At the ML-DFT-r2SCAN level, Y3ZrTe2 [Immm] shows a plasma frequency of 2.68 eV. According to ML-DFT-r2SCAN, MoTaHf<sub>2</sub>C<sub>4</sub> [R-3m] has a plasma frequency of 4.16 eV.